Q: What does ML-r²SCAN give for Y2ISi3 (Fmmm)?
A: The CIELAB lightness L* is 74.3.

Q: What does ML-r²SCAN give for Co3Al2 (R-3m, no. 166)?
A: The CIELAB lightness L* is 76.3.

Task: estimate the ML-r²SCAN result for Ti3Mo3Si2 (R32, no. 155).
Answer: CIELAB lightness L* 80.8

Q: What does ML-r²SCAN give for HfGeSi (I41md, no. 109)?
A: The CIELAB lightness L* is 78.3.